Estimated by a model fitted to DFT

| Compound | Method | Remark | Work of separation [J/m²] |
|---|---|---|---|
| tetragonal Zr3Te(101)/monoclinic Ni3Sn4(100) interface | surrogate r²SCAN+rVV10 | - | 2.79 |
| cubic NdS(100)/tetragonal ZnP2(001) interface | surrogate r²SCAN+rVV10 | this method failed a lab check: work of separation | 0.84 |
| orthorhombic GeF2(011)/rhombohedral RbNdS2(10-14) interface | surrogate r²SCAN+rVV10 | - | 0.86 |
| I41md NbAs(101) on Fd-3m PrMg2(110) | surrogate r²SCAN+rVV10 | - | 2.69 |
| P-3m1 PtSe2(0001) on C2/m NbTe2(20-1) | surrogate r²SCAN+rVV10 | - | 0.41 |
| Zr(0001)–PtCoO2(01−12) (delafossite type) interface | surrogate r²SCAN+rVV10 | this method has passed no lab check, and failed one on pairs that react | 4.43 |
| cubic Au(100)/cubic LaAlO3(110) interface | surrogate r²SCAN+rVV10 | this method failed a lab check: work of separation | 0.89 |
| Sn(100) on Bi2O3(−101) (bismite structure) | surrogate r²SCAN+rVV10 | this method failed a lab check: a work of adhesion's change between two substrates | 0.6 |
| hexagonal Ti2GaC(10-10)/orthorhombic BaPd(010) interface | surrogate r²SCAN+rVV10 | - | 1.27 |
| hexagonal PtSn(10-11)/cubic PaN(111) interface | surrogate r²SCAN+rVV10 | - | 3.84 |
| tetragonal YB4(001)/trigonal Ta2C(10-10) interface | surrogate r²SCAN+rVV10 | - | 5.36 |
| hexagonal C(0001)/rhombohedral SbI3(0001) interface | surrogate r²SCAN+rVV10 | this method failed a lab check: work of separation | 0.25 |
| P6/mmm YSi2(10-11) on Pnma Nb2C(100) | surrogate r²SCAN+rVV10 | - | 2.81 |
| Rh(001)–BN(110) (zinc blende structure) interface | surrogate r²SCAN+rVV10 | this method failed its lab check | 2.5 |
| orthorhombic YGe3(010)/orthorhombic ZnSb(100) interface | surrogate r²SCAN+rVV10 | this method failed a lab check: work of separation | 1.45 |
| orthorhombic FeB(110)/orthorhombic Ba3P4(110) interface | surrogate r²SCAN+rVV10 | this method failed a lab check: work of separation | 1.33 |
| Fm-3m Rh2P(111) on P3121 IrGe4(0001) | surrogate r²SCAN+rVV10 | - | 2.68 |
| cubic Cu3Au(100)/cubic ErMg(111) interface | surrogate r²SCAN+rVV10 | - | 3.12 |
| monoclinic NbAs2(20-1)/rhombohedral As(0001) interface | surrogate r²SCAN+rVV10 | - | 0.56 |
| tetragonal BiOBr(001)/cubic PtP2(110) interface | surrogate r²SCAN+rVV10 | - | 0.36 |
| hexagonal Cd(10-11)/cubic InAs(100) interface | surrogate r²SCAN+rVV10 | this method failed a lab check: work of separation | 1.1 |
| Ag(001) on Li2SiO3(100) (lithium metasilicate structure) | surrogate r²SCAN+rVV10 | this method failed a lab check: a work of adhesion's change between two substrates | 0.43 |
| tetragonal Fe2B(101)/hexagonal NbAu2(11-20) interface | surrogate r²SCAN+rVV10 | - | 3.8 |
| cubic NdZn(100)/cubic SrMg(111) interface | surrogate r²SCAN+rVV10 | - | 1.76 |
| I4/mcm Ir3Si(110) on Pm-3m Sr3BiN(110) | surrogate r²SCAN+rVV10 | this method failed a lab check: work of separation | 2.55 |
| cubic Co2MnSi(110)/trigonal Cs2PtC2(10-10) interface | surrogate r²SCAN+rVV10 | this method failed a lab check: work of separation | 0.6 |
| I4/mmm Ca4As2O(001) on I4/mmm Ba2PbO4(110) | surrogate r²SCAN+rVV10 | - | 1.21 |
| hexagonal Pr(0001)/tetragonal MnGa(001) interface | surrogate r²SCAN+rVV10 | - | 2.61 |
| P4/mbm Mo3B2(100) on Cmcm BaPd(111) | surrogate r²SCAN+rVV10 | - | 2.72 |
| hexagonal Ti(0001)/cubic ZrRu(100) interface | surrogate r²SCAN+rVV10 | - | 5.53 |
| cubic Fe(110)/orthorhombic CaCl2(100) interface | surrogate r²SCAN+rVV10 | this method failed a lab check: work of separation | 0.76 |
| cubic K(110)/cubic HoTl(110) interface | surrogate r²SCAN+rVV10 | - | 0.84 |